Machine-learning estimates, not calculations

TiSi$_{2}$(021) [Cmcm] grown on Pt$_{2}$Ge$_{3}$(100) by ML-r2SCAN+rVV10 -> work of separation per unit area 2.82 J/m²